A fitted model's guesses for known or invented materials (not first-principles results)

ML-r2SCAN+rVV10 predicts that NaTl3Br6 (space group P21/c, monoclinic) has a conduction-band density-of-states effective mass of 2.9 m_0.
ML-HSE06 + spin-orbit coupling gives the interface of gallium phosphide with aluminum arsenide on a (001) InP substrate an estimated Eg(GaP) of 0.78 eV.